# Learned estimates of DFT results for real and hypothetical materials

According to ML-r²SCAN+rVV10, Sr4PoTeS2 (P63/mmc) has a m<sub>h</sub>* of 0.6 m0. At the ML-r²SCAN+rVV10 level, C<sub>16</sub>H<sub>14</sub>N<sub>4</sub>OS (P-1) shows a m<sub>h</sub>* of 10 m0. At the ML-r²SCAN+rVV10 level, Sc<sub>2</sub>Ba<sub>3</sub>Te<sub>2</sub>S<sub>4</sub> (R-3m) shows a m<sub>h</sub>* of 0.6 m0. At the ML-r²SCAN+U level, CrMgF<sub>5</sub> (Fdd2) shows a m<sub>h</sub>* of 18 m0. At the ML-r²SCAN+rVV10 level, Mn<sub>12</sub>As<sub>3</sub>NTe<sub>6</sub> (Cm) shows a m<sub>h</sub>* of 1.2 m0. According to ML-r²SCAN+rVV10, SnNpCs<sub>2</sub>Te<sub>4</sub> (P1) has a m<sub>h</sub>* of 1.2 m0. According to ML-r²SCAN, IrAl<sub>8</sub>Ca<sub>3</sub>O<sub>16</sub> (Cm) has a m<sub>h</sub>* of 12 m0. At the ML-r²SCAN+U level, SrGaBr<sub>2</sub>F (Pm) shows a m<sub>h</sub>* of 1.6 m0. According to ML-r²SCAN+U, NaVO<sub>5</sub>I (P2<sub>1</sub>/c) has a m<sub>h</sub>* of 8 m0. According to ML-r²SCAN+U, WRaF<sub>6</sub> (C2/m) has a m<sub>h</sub>* of 20 m0. At the ML-r²SCAN level, FrHLa<sub>2</sub>O<sub>4</sub> (Cmcm) shows a m<sub>h</sub>* of 5 m0. According to ML-r²SCAN+U, K<sub>2</sub>GeMo<sub>3</sub>O<sub>8</sub> (P6<sub>3</sub>mc) has a m<sub>h</sub>* of 2.8 m0. At the ML-r²SCAN level, Sn<sub>6</sub>Te<sub>3</sub>Se<sub>2</sub>S (P2<sub>1</sub>) shows a m<sub>h</sub>* of 0.25 m0. At the ML-r²SCAN level, Rb<sub>2</sub>GeClF<sub>5</sub> (Pnna) shows a m<sub>h</sub>* of 9 m0. At the ML-r²SCAN+U level, Cu<sub>3</sub>LaLiO<sub>6</sub> (Ima2) shows a m<sub>h</sub>* of 5 m0. According to ML-r²SCAN+rVV10, C30H28Se2 (P-1) has a m<sub>h</sub>* of 6 m0. According to ML-r²SCAN+rVV10, UNi<sub>2</sub>Cs<sub>2</sub>Te<sub>4</sub> (P-1) has a m<sub>h</sub>* of 2.6 m0. At the ML-r²SCAN+rVV10 level, C12H16Br2O2 (P1) shows a m<sub>h</sub>* of 7 m0. At the ML-r²SCAN level, PbSr<sub>3</sub>F<sub>8</sub> (P4<sub>2</sub>/mnm) shows a m<sub>h</sub>* of 4 m0. According to ML-r²SCAN+rVV10, PdGeSe<sub>3</sub> (C2/m) has a m<sub>h</sub>* of 1.1 m0. At the ML-r²SCAN+rVV10 level, C<sub>14</sub>H<sub>10</sub>IAs (Cc) shows a m<sub>h</sub>* of 9 m0. According to ML-r²SCAN+rVV10, Hg<sub>3</sub>Ca<sub>6</sub>Sb<sub>3</sub>P<sub>2</sub>N (Cc) has a m<sub>h</sub>* of 0.3 m0. According to ML-r²SCAN, VBeCsO<sub>4</sub> (Pnma) has a m<sub>h</sub>* of 3 m0. At the ML-r²SCAN+rVV10 level, Hf6Co3Mo4S23 (Imm2) shows a m<sub>h</sub>* of 4 m0. At the ML-r²SCAN+rVV10 level, AuCaBaSb (F-43m) shows a m<sub>h</sub>* of 0.23 m0. According to ML-r²SCAN+rVV10, Bi<sub>6</sub>ScLaS<sub>16</sub> (Cm) has a m<sub>h</sub>* of 1.4 m0. At the ML-r²SCAN+rVV10 level, SbOCl (antimony oxychloride) (C2/m) shows a m<sub>h</sub>* of 1.4 m0. At the ML-r²SCAN level, Pr4O4Se3 (Amm2) shows a m<sub>h</sub>* of 0.7 m0. According to ML-r²SCAN+rVV10, Si<sub>38</sub>H<sub>8</sub>F<sub>20</sub>Mo<sub>2</sub>Cl<sub>2</sub>S<sub>8</sub> (P-1) has a m<sub>h</sub>* of 2.3 m0. According to ML-HSE, GaMg<sub>2</sub>GeN (P2<sub>1</sub>/m) has a m<sub>h</sub>* of 0.21 m0. According to ML-r²SCAN+U, BiCrGeO5 (C2/c) has a m<sub>h</sub>* of 4 m0. At the ML-r²SCAN+rVV10 level, Ba(SCN)Cl·H2O (Pnma) shows a m<sub>h</sub>* of 4 m0.